Machine-learning estimates, not calculations

estimated r2SCAN+rVV10 predicts that the face-centered cubic Au(111)/γ-KNO3(11-20) interface (remark: this method failed a lab check: work of separation) has an ideal work of separation of 0.4 J/m^2. estimated r2SCAN+rVV10 gives the monoclinic V2O5(001)/trigonal Ac2O3(01-11) interface an ideal work of separation of 1.6 J/m^2. estimated r2SCAN+rVV10 predicts that the cubic TmMg(100)/cubic Laves phase LuIr2(111) interface has an ideal work of separation of 4.1 J/m^2. estimated r2SCAN+rVV10 gives the hexagonal MoC(10-10)/tetragonal AlInP2(001) [zincblende (100)] interface (remark: this method failed a lab check: work of separation) an ideal work of separation of 1.5 J/m^2. estimated r2SCAN+rVV10 gives the hexagonal Nb4AlC3(0001)/tetragonal NbPd3(112) interface an ideal work of separation of 4.4 J/m^2. estimated r2SCAN+rVV10 predicts that the tetragonal Mo2N(001)/tetragonal Ba4Sb2O(001) interface (remark: this method failed a lab check: work of separation) has an ideal work of separation of 0.9 J/m^2. estimated r2SCAN+rVV10 gives the cubic LaH2(111)/hexagonal Ta2GaC(0001) interface an ideal work of separation of 2.4 J/m^2. estimated r2SCAN+rVV10 predicts that the monoclinic InTaO4(110)/monoclinic HfS3(001) interface has an ideal work of separation of 0.4 J/m^2. estimated r2SCAN+rVV10 predicts that the tetragonal YB4(001)/SiO2(001) [P4_12_12] interface (remark: this method failed a lab check: work of separation) has an ideal work of separation of 3.2 J/m^2. estimated r2SCAN+rVV10 gives the monoclinic Pt5Se4(001)/monoclinic ZrSe3(001) interface (remark: this method failed a lab check: work of separation) an ideal work of separation of 0.6 J/m^2. estimated r2SCAN+rVV10 gives the cubic Cu3Au(100)/B1 NdS(100) interface an ideal work of separation of 1.7 J/m^2. estimated r2SCAN+rVV10 gives the orthorhombic ScGe(001)/cubic NbO(100) interface an ideal work of separation of 2.7 J/m^2.